Machine-learning estimates, not calculations

Calculations on an InTe (100) [Fm3̄m]/SiO₂ (001) [I4̄2d] stack with ML-predicted r2SCAN+rVV10 (remark: this method failed a lab check: work of separation) yield an interface separation energy of 0.9 J/m^2.
Calculations on Fm-3m PtIn2(111) on I-42m Ag2ZnSnS4(001) with ML-predicted r2SCAN+rVV10 (remark: this method failed a lab check: work of separation) yield an interface separation energy of 0.9 J/m^2.